Values estimated by a neural network for real and hypothetical materials (not first-principles results).

- (110) orthorhombic ZnAl₂SnN₄ surface [Pmn2₁]: an ML model of the study of adsorption in HSE06+D4 (starting from r²SCAN+rVV10's structures) ΔE_S* (HSE06+D4) -0.51 eV